N on O's site in NaLaMgWO6 [P21] was studied in ML-DFT-HSE06 (remark: further charges may be stable), where its transition level above valence band (0/-1) equals 1.94 eV.
Within ML-r²SCAN+rVV10, hexagonal Ti₂GaC(0001) covered by antifluorite diiridium phosphide (110) (remark: this method failed a lab check) is found to have a work of separation of 5.43 J/m².
A single hafnium impurity atom in fcc copper was studied in ML-DFT-r2SCAN, where its heat of solution from its element equals 0.60 eV.
Si on Ga's site in BaGaF5 [P212121] was studied in ML-r²SCAN with HSE06 band edges (remark: further charges may be stable), where its transition level above valence band (0/-1) equals 7.19 eV.